Formula  Space group  Case  Functional  Remark  Result
fluorite-type gadolinium dihydride  -  (110) slab  ML-r2SCAN meta-GGA  -  surface energy per unit area 1.06 J m⁻²
TmTl(111) (Pm-3m)/ZnSe(100) (F-43m) interface  -  -  ML-r2SCAN+rVV10  this method failed a lab check  interfacial work of separation 1.86 J m⁻²
Re3Ga5Sc6N16  Amm2  -  ML-DFT (PBEsol)  -  K_0 202 GPa
Zr2Mg6HfO12  P-3m1  aluminum on the magnesium site (AlMg)  ML-r2SCAN with HSE06 band edges  further charges may be stable  trap level E_t − E_v (+1/0) 4.67 eV
Ru4Al2MgC  P6_3/mmc  -  ML-r2SCAN, quasi-harmonic to first order  -  r2SCAN-calculated average linear thermal expansivity at room temperature 7.9 ppm/°C
interface between RhIn and AlGaN2(0001)  -  -  ML-r2SCAN with HSE06 band edges  this method failed a lab check  electron Schottky barrier 1.55 eV
InCd2LiS4  Aea2  (100) slab  ML-r2SCAN meta-GGA  -  surface energy per unit area 0.51 J m⁻²
Pd(110)–single-layer GeSe interface  -  -  ML-r2SCAN+rVV10  -  W_ad (unrelaxed) 3.49 J m⁻²